Estimated by a model fitted to DFT

When cubic Li₃Sb(100)/cubic ScPdSb(110) is calculated with ML-r²SCAN+rVV10, the work of separation is 1.21 J/m2. We ran ML-r²SCAN+rVV10 on tetragonal FeNi(101)/cubic InP(111)A (remark: this method failed a lab check: work of separation) and found that its work of separation is 2.23 J/m2. We ran ML-r²SCAN+rVV10 on Pm-3m Cu3Au(111) on P-6m2 WN(0001) and found that its work of separation is 4.24 J/m2. When trigonal Ti₂O(011̄1)/rhombohedral NaInSe₂(101̄4) is calculated with ML-r²SCAN+rVV10 (remark: this method failed a lab check: work of separation), the work of separation is 1.84 J/m2. We ran ML-r²SCAN+rVV10 on orthorhombic BiTi₈O₇(010)/tetragonal Ta₂Ni(101) and found that its work of separation is 3.16 J/m2. When orthorhombic LaYO₃(100)/rhombohedral CuRhO₂(112̄0) is calculated with ML-r²SCAN+rVV10, the work of separation is 1.78 J/m2. When orthorhombic Mo₂C(101)/cubic Pt(110) is calculated with ML-r²SCAN+rVV10, the work of separation is 5.03 J/m2. When trigonal MgO₂H₂(0001)/orthorhombic BaPbO₃(110) is calculated with ML-r²SCAN+rVV10, the work of separation is 0.72 J/m2. When tetragonal MoSi₂(101)/cubic YPt₃(100) is calculated with ML-r²SCAN+rVV10, the work of separation is 4.54 J/m2. We ran ML-r²SCAN+rVV10 on cubic Pd(111)/orthorhombic LaOS(111) (remark: this method failed a lab check: work of separation) and found that its work of separation is 1.4 J/m2. When rhombohedral LiPb(011̄2)/cubic Nb₃Te(110) is calculated with ML-r²SCAN+rVV10, the work of separation is 2.18 J/m2. When P4/mmm NbRu(110) on P63/mmc V2AlC(10-10) is calculated with ML-r²SCAN+rVV10, the work of separation is 3.15 J/m2.